Note: every value here is a machine-learned estimate of the named method's result; none was calculated or measured. Some random noise has been added.

The entry for the Nb-Cl pair (Nb_Ga–Cl_i) in zinc-blende GaSb (F-43m, cubic) records the estimated HSE06 hybrid DFT association energy (neutral pair from neutral constituents, > 0 is attractive) as 1.62 eV.
[estimated HSE06 hybrid DFT] The binding energy of the complex for neutral defects (positive if bound) for F on C's site next to interstitial Ta in 4H-SiC (P63mc) is 3.8 eV.
Checked the estimated HSE06 hybrid DFT pairing energy (neutral pair from neutral constituents, positive = bound) for the Ga-N pair (Ga_B–N_i) in boron nitride (No. 216) and got 0.74 eV.
Estimated sequential binding energy (energy with which the preformed neutral cluster holds one further neutral interstitial) for the complex formed when interstitial Sc joins a vacant site bordered by four Al in substitutional positions in Si-I (estimated HSE06 hybrid DFT): about 1.39 eV.
In the case of As on the Si sublattice at the interface of silicon(110) with an overlayer of silver (fcc) (remark: an idealized interface), the segregation energy per dopant atom from estimated r2SCAN meta-GGA is -0.89 eV.
The value we adopt for the estimated r2SCAN meta-GGA best-site segregation energy (interface minus semiconductor interior) of HfSn on germanium(001) with As on the Ge sublattice at the interface (remark: an idealized interface) is -1.2 eV.
Using estimated r2SCAN meta-GGA, we find that the segregation energy (negative when the best interface site is more stable than a site inside the semiconductor) for an extra Mo atom between lattice sites at an interface site in the thallium/germanium(001) stack (remark: an idealized interface) is -1.1 eV.
Estimated segregation energy per atom (most stable interface position minus a position inside the semiconductor) for an extra Pd atom between lattice sites at the interface of silicon(111) with an overlayer of LaNi3 (relaxed from COD 1539220) (remark: an idealized interface) (estimated r2SCAN meta-GGA): -1.6 eV.
The binding energy (positive if they attract) (between neutral defects) for a P_{O}-Hᵢ pair in tetragonal TiSrO₃ (I4/mcm, no. 140), according to estimated HSE06 hybrid DFT, is 2.82 eV.
For the Zr–Re complex (Zr<sub>i</sub>–Re<sub>In</sub>) in CuAu-I ordered InGaAs<sub>2</sub> (compositionally ordered alloy), the binding energy (positive if they attract) (between neutral defects) expected from estimated HSE06 hybrid DFT is 0.8 eV.
We report the estimated HSE06 hybrid DFT binding energy (positive if they attract) (between neutral defects) for S at a substitutional site neighboring vanadium at a substitutional site in α-Ge as 1.4 eV.
For a complex of interstitial Cr and a B-for-La substitution in rhombohedral perovskite lanthanum aluminium oxide, the binding energy (positive if they attract) (between neutral defects) expected from estimated HSE06 hybrid DFT is 3.5 eV.
For interstitial N next to interstitial Ru in ZnTe (F-43m), the estimated HSE06 hybrid DFT association energy (positive = bound) for neutral defects is 3.1 eV.
Within estimated r²SCAN+rVV10, the relaxed adhesion energy (work per area to split the interface, minimized over which surface keeps the impurity) for an overlayer of calcium(001) on aluminium diboride-structured scandium diboride (10-11) with 2.4e14 O atoms per square centimetre at the buried interface (remark: this method has passed no lab check, and failed one on pairs that react) comes to 1.7 J m-2.
Property: incremental interstitial binding energy; system: the defect in diamond cubic silicon made by adding Al at an interstitial site to a monovacancy with two Ge substituted in its first shell (remark: all defects neutral); estimated HSE06 hybrid DFT value: about 6.3 eV.
With the estimated HSE06 hybrid DFT functional, the complex binding energy (neutral defects, energy cost of separating the pair) for Y replacing B next to Ag at an interstitial site ($\mathrm{Y_{B}}$–$\mathrm{Ag_{i}}$) in c-boron nitride works out to 1.5 eV.
Our estimated HSE06 hybrid DFT estimate of the E_bind (positive if bound) for neutral defects for a C–Pd defect pair (C_Ge–Pd_i) in Ge is about 0.2 eV.
Applied to Be on Ge's site next to Be on Si's site in zinc-blende SiGe (F-43m, an ordered alloy), estimated HSE06 hybrid DFT gives the binding energy (positive if they attract) (between neutral defects) as 0.5 eV.
